Predictions of a model fitted to DFT for known or invented materials (not first-principles results)

ML-r2SCAN with HSE06 band edges run on Ti3Ga contact to AlN(10-10) (remark: this method failed a lab check) finished: Schottky barrier Φn = 2.28 eV
ML-r2SCAN with HSE06 band edges run on PdGa5 on InAs(110) (remark: this method failed a lab check) finished: Schottky barrier Φn = -0.31 eV
ML-r2SCAN with HSE06 band edges run on NiSi2 contact to β-Ga2O3(010) (remark: this method failed a lab check) finished: Schottky barrier Φn = 0.40 eV
ML-r2SCAN with HSE06 band edges run on Mg contact to β-Ga2O3(100) (remark: this method failed a lab check) finished: Schottky barrier Φn = -0.01 eV
ML-r2SCAN with HSE06 band edges run on NbRh contact to SiGe(110) (remark: this method failed a lab check) finished: Schottky barrier Φn = 0.70 eV
ML-r2SCAN with HSE06 band edges run on V3Pd contact to 6H-SiC(000-1) (remark: this method failed a lab check) finished: Schottky barrier Φn = 1.04 eV
ML-r2SCAN with HSE06 band edges run on WN on Si(001), with segregated N (remark: this method failed a lab check) finished: Schottky barrier Φn = 0.43 eV
ML-r2SCAN with HSE06 band edges run on YZn3 contact to ZnO(10-10) (remark: this method failed a lab check) finished: Schottky barrier Φn = -0.38 eV
ML-r2SCAN with HSE06 band edges run on MgAu contact to α-Ga2O3(0001) (remark: this method failed a lab check) finished: Schottky barrier Φn = 0.23 eV
ML-r2SCAN with HSE06 band edges run on TaS2 contact to InAlAs2(110) (remark: this method failed a lab check) finished: Schottky barrier Φn = 0.65 eV
ML-r2SCAN with HSE06 band edges run on Er2Pt contact to β-Ga2O3(010) (remark: this method failed a lab check; 4f levels left out) finished: Schottky barrier Φn = 0.05 eV
ML-r2SCAN with HSE06 band edges run on PdGa on α-Ga2O3(0001) (remark: this method failed a lab check) finished: Schottky barrier Φn = 1.30 eV
ML-r2SCAN with HSE06 band edges run on Ti3Au contact to 4H-SiC(000-1) (remark: this method failed a lab check) finished: Schottky barrier Φn = 1.04 eV
ML-r2SCAN with HSE06 band edges run on HfC contact to Si(110), with As segregated at the interface (remark: this method failed a lab check) finished: Schottky barrier Φn = 0.26 eV
ML-r2SCAN with HSE06 band edges run on NbGa3 on Ge(111) (remark: this method failed a lab check) finished: Schottky barrier Φn = 0.64 eV
ML-r2SCAN with HSE06 band edges run on MnPt3 contact to GaN(10-10) (remark: this method failed a lab check) finished: Schottky barrier Φn = 1.36 eV